Approximate values: calculated results with some random noise added.

As for diffusion of interstitial Au in hexagonal boron nitride (No. 194, 1+ charge state), the migration barrier within the (0 0 1) plane with approximate hybrid DFT (HSE06) comes out at 0.5 eV.
Approximate HSE06 + SOC predicts the valence band discontinuity ΔE_v (positive if higher in AlAs) for the interface of AlAs with InGaP (In fraction 0.5625) (substrate: GaAs(110)) to be 0.00 eV.
The approximate r2SCAN with HSE06 band edges hole barrier height for the Si(111)–MgAg interface (remark: this method failed its lab check) is about 0.33 eV.
In this work, the relative energy when substituting for Si in the 5th Si atomic layer (main interface site = 0) for Se_Ge or Se_Si at the Ge/Si(110) interface (1.59×10¹⁴ per cm²) at the approximate DFT (r2SCAN) level is 0.1 eV.
For reference, the approximate r2SCAN+rVV10 with HSE06 band edges conduction band discontinuity ΔE_c (positive if higher in Lu2Si2O7) for C2/m Lu2Si2O7(110) on Pnma MoO3(100) is 5.26 eV.
The predicted E_b (positive = bound) for n-type limit, E_F = E_c for the complex formed by an O vacancy defect and a Hf substitutional on Si in low quartz (silicon(IV) oxide), using approximate hybrid DFT (HSE06), is about 1.17 eV.
Question: For the complex formed by a P vacancy defect and a N substitutional on P in InP (indium monophosphide), what is the metastable double donor level (+2/+1) below E_c in approximate hybrid DFT (HSE06)? Answer: 1.34 eV.
If approximate hybrid DFT (HSE06) is used for Ca on Al's site next to Zr on Al's site in wurtzite AlN (P63mc), the resulting acceptor level (0/−1) below E_c is about 0.32 eV.
The band offset shift (Al0.5Ga0.5As − GaAs) obtained with approximate DFT (r2SCAN) for the Al0.5Ga0.5As/GaAs(001) heterojunction with an interfacial Bi_As defect (1.56×10¹⁴ per cm²) is about 0.0 eV.
The approximate hybrid DFT (HSE06) data give the E_b (positive = bound) for (Li_Ga–Sn_Ga) (q = 0) formed from Li_Ga (q = -1) + Sn_Ga (q = +1) for the complex formed by a Sn substitutional on Ga and a Li substitutional on Ga in beta-gallium sesquioxide (No. 12) as 0.48 eV.
The approximate hybrid DFT (HSE06) number for the metastable acceptor level (0/−1) below E_c of the complex formed by O in an interstitial position and a Si-on-N antisite in β-trisilicon tetranitride (No. 176) (remark: Si_N–O_i can rearrange into a lower defect) is 3.58 eV.
Our approximate DFT (r2SCAN) estimate of the strongest segregation energy for Zr in Ti at 550 K is about -0.39 eV.
Property: interfacial segregation energy relative to bulk In0.5Al0.5As; system: the In0.5Al0.5As/In0.5Ga0.5As(001) heterojunction with an interfacial S_As defect (0.72×10¹⁴ per cm²); approximate DFT (r2SCAN) value: -0.05 eV.
